Estimates for ideal, clean interfaces

Within ML-r²SCAN+rVV10, Cmc21 MoP2(021) on Fm-3m Ag(110) is found to have a work of separation of 1.79 J m⁻².
Within ML-r²SCAN+rVV10, F-43m NiMnSb(110) on Fd-3m ScNi2(100) is found to have a work of separation of 3.11 J m⁻².
P4/mmm TiAl(101) on I-42m Cu2CdSnS4(001) was studied in ML-r²SCAN+rVV10 (remark: this method failed a lab check: work of separation), where its work of separation equals 1.99 J m⁻².
TiTe₂(0001) covered by Cr₂AlC(0001) was studied in ML-r²SCAN+rVV10, where its work of separation equals 2.08 J m⁻².
Within ML-r²SCAN+rVV10, PrHg(110) covered by Ni₃Si(110) is found to have a work of separation of 3.24 J m⁻².
Within ML-r²SCAN+rVV10, Cmcm FeAl6(111) on Fm-3m Al(110) is found to have a work of separation of 1.79 J m⁻².
ThCl₄(001) covered by Fe(110) was studied in ML-r²SCAN+rVV10 (remark: this method failed a lab check: work of separation), where its work of separation equals 0.79 J m⁻².
P-3m1 TiSe2(0001) on P213 CoSi(111) was studied in ML-r²SCAN+rVV10, where its work of separation equals 1.94 J m⁻².
Within ML-r²SCAN+rVV10, P42/nmc HfO2(100) on R-3 CaSnF6(11-20) is found to have a work of separation of 1.09 J m⁻².
Rb₂Se₃(110) covered by BaF₂(111) was studied in ML-r²SCAN+rVV10, where its work of separation equals 0.29 J m⁻².
Cmcm SrSn(001) on P-3m1 Co2AlSi2(11-20) was studied in ML-r²SCAN+rVV10, where its work of separation equals 1.62 J m⁻².
Within ML-r²SCAN+rVV10, Fd-3m Si(111) on F-43m GaN(111)A is found to have a work of separation of 3.58 J m⁻².